Compound & Space group & System & Functional & Ionization energy [eV] \\
\hline
Sr4Te3S & P2/c & (100) surface & ML-r²SCAN+rVV10 & 4.75 \\
ReYCs2N4 & #31 & (110) slab & ML-r²SCAN+rVV10 & 2.60 \\